{"formula": "tetragonal HfZn4Al2", "sg": "P42/mnm", "xc": "ML-DFT (r2SCAN)", "least unscreened plasma energy over polarisations [eV]": 4.0}
{"formula": "orthorhombic RbNa2BO3", "sg": "Pmmn", "case": "absolute temperature 300 K", "xc": "ML-DFT (r2SCAN)", "lattice thermal diffusivity [mm²/s]": 1.1}
{"formula": "hexagonal Li9Ag2TeO16(0001) surface", "sg": "P-6m2", "xc": "ML-DFT (r2SCAN)", "tensile surface stress averaged over directions [N/m]": 0.0}
{"formula": "rhombohedral Lu2InNbO6", "sg": "R3", "case": "absolute temperature 300 K", "xc": "ML-r2SCAN+U", "frequency below which heat is carried (50%) [cm-1]": 38}
{"formula": "cubic ScLaRhRu", "sg": "F-43m", "xc": "ML-DFT (r2SCAN)", "wavelength (dip in reflectance) [nm]": 466}
{"formula": "triclinic Ge16S31", "sg": "P1", "xc": "ML-r2SCAN+rVV10", "Young's modulus [GPa]": 32}
{"formula": "Ni4Ir", "sg": "I4/m", "xc": "ML-DFT (r2SCAN)", "interband ε2 (2 eV)": 28}
{"formula": "orthorhombic UZnAsN", "sg": "C222", "xc": "ML-DFT (r2SCAN)", "mean interband ε2 from 800 to 2500 nm": 13}